Neural-network predictions for possibly hypothetical materials.

With ML-r²SCAN with HSE06 band edges, we obtain for the CoAl/O-terminated diamond (001) interface (remark: this method failed a lab check) an n-type barrier height of 3.42 eV.